These calculated values have been blurred a little, so none is exact

[approximate DFT-HSE06] zinc-blende BN [F-43m], diffusion of boron-site indium via boron vacancies, q=-3: migration barrier (in all three dimensions) = 3.2 eV
[approximate DFT-HSE06] beta-Ga2O3 [C2/m], vacancy–titanium complex (V_O–Ti_Ga): binding energy (positive if they attract) (Fermi level at mid-gap) = -1.04 eV
[approximate DFT-HSE06] α-quartz GeO2 [P3121], N on O's site next to N on O's site: binding energy (positive if they attract) (between neutral defects) = 1.44 eV
[approximate DFT-HSE06] ZnGaInO4 [P2/m], oxygen–aluminum complex (O_i–Al_Ga), an ordered alloy: binding energy (positive if they attract) (Fermi level at the conduction band's bottom) = 0.44 eV
[approximate DFT-HSE06] HfO2 [Pca2_1], tantalum–strontium complex (Ta_Hf–Sr_Hf) (remark: some electrons of Sr_Hf–Ta_Hf(-4) may be the host's own): transition level above valence band (-2/-4) = 5.21 eV
[approximate DFT-HSE06] AlN, gallium–carbon complex (Ga_Al–C_N): binding energy (positive if they attract) (C_N(0) + Ga_Al(0) → C_N–Ga_Al(0)) = 0.11 eV
[approximate DFT-HSE06] Si, interstitial fluorine atom (F_i): transition level above valence band (+1/-1) = 0.72 eV
[approximate DFT-HSE06] GaAs, hydrogen–magnesium complex (H_i–Mg_Ga): binding energy (positive if they attract) (Mg_Ga(-1) + H_i(-1) → Mg_Ga–H_i(-2)) = -0.19 eV
[approximate DFT-HSE06] theta-Al2O3 [C2/m], hafnium–hafnium complex (Hf_Al–Hf_Al): transition level below conduction band (+1/0) = 1.44 eV
[approximate DFT-HSE06] InP [F-43m], Sb migration by the interstitial mechanism, zinc-blende, charge +3: migration barrier (in all three dimensions) = 0.8 eV
[approximate DFT-r2SCAN] 4H-SiC [P6_3mc], diffusion of silicon-site bismuth via silicon vacancies, q=-2, unpaired electrons: 1: migration barrier (within the (0 0 1) plane) = 3.19 eV
[approximate DFT-HSE06] tetragonal SnO [P4/nmm], diffusion of interstitial gold, q=+1: migration barrier (within the (0 0 1) plane) = 0.59 eV
[approximate DFT-HSE06] bixbyite In2O3, nitrogen–molybdenum complex (N_O–Mo_In) (remark: the host may rearrange around Mo_In–N_O(+7); Mo_In–N_O(+7) may not be converged; the host may rearrange around Mo_In–N_O(+4)): transition level above valence band (+7/+4) = 0.15 eV
[approximate DFT-HSE06] ZnO, indium–silver complex (In_Zn–Ag_Zn): binding energy (positive if they attract) (Ag_Zn(0) + In_Zn(+1) → Ag_Zn–In_Zn(+1)) = 0.47 eV
[approximate DFT-HSE06] low quartz (SiO2), copper–carbon complex (Cu_i–C_Si) (remark: the host may rearrange around C_Si–Cu_i(-1); C_Si–Cu_i can rearrange into a lower defect): transition level above valence band (0/-1) = 5.21 eV
[approximate DFT-HSE06] zircon-type ZrSiO4, hydrogen–fluorine complex (H_i–F_O): binding energy (positive if they attract) (F_O(0) + H_i(-1) → F_O–H_i(-1)) = 0.58 eV
[approximate DFT-r2SCAN] Pt, diffusion of platinum-site germanium via platinum vacancies: migration barrier (in all three dimensions) = 0.75 eV
[approximate DFT-HSE06] monoclinic ZrO2 [P21/c], La on Zr's site next to N on O's site: binding energy (positive if they attract) (Fermi level at mid-gap) = -0.08 eV
[approximate DFT-HSE06] HfZrO4 [Pc], Al on Zr's site next to Ta on Hf's site, an ordered alloy: binding energy (positive if they attract) (between neutral defects) = 4.38 eV
[approximate DFT-r2SCAN] Ru [P63/mmc], Cu migration by the vacancy mechanism, hcp, on Ru's site, paired with a vacancy of Ru: migration barrier (in all three dimensions) = 1.69 eV
[approximate DFT-HSE06] GaN, indium–germanium complex (In_Ga–Ge_Ga): binding energy (positive if they attract) (Ge_Ga(+1) + In_Ga(0) → Ge_Ga–In_Ga(+1)) = 0.31 eV
[approximate DFT-HSE06] cubic diamond (C), magnesium–beryllium complex (Mg_C–Be_C): binding energy (positive if they attract) (Be_C(0) + Mg_C(+1) → Be_C–Mg_C(+1)) = 5.25 eV
[approximate DFT-HSE06] 2H-MoS2 [P6_3/mmc], vacancy–oxygen complex (V_Mo–O_S): binding energy (positive if they attract) (O_S(0) + v_Mo(-1) → O_S–v_Mo(-1)) = 0.51 eV
[approximate DFT-HSE06] rhombohedral LaAlO3 [R-3c], Hf on Al's site next to Hf on Al's site: binding energy (positive if they attract) (Hf_Al(+1) + Hf_Al(+1) → Hf_Al–Hf_Al(+2)) = -0.48 eV